Crystal; Space group; Method; Elastic constant (C66) [GPa]
monoclinic Tl2CoReO6; P21/m; ML-r2SCAN+U; 28.9
ErPtGa; Pnma; ML-r2SCAN; 29.1
monoclinic La2MnGaO6; P21/c; ML-r2SCAN+U; 79.3
orthorhombic N8H4O6U; Pmm2; ML-r2SCAN+rVV10; 13.2